# Machine-learning estimates for possibly hypothetical materials (not calculations)

* CuLaGe3 in I4mm: ML-r2SCAN meta-GGA plasmonic quality −ε1/ε2 at 633 nm 0.21